Machine-learning estimates, not calculations

## P4/mmm TiAl(110) on P21/c Pb2O3(10-1)
ML-estimated r²SCAN+rVV10 results
remark: this method failed a lab check: work of separation
work of separation: 4.58 J/m²

## cubic NbIr3 (100) covered by cubic Co2FeAl (110)
ML-estimated r²SCAN+rVV10 results
work of separation: 5.35 J/m²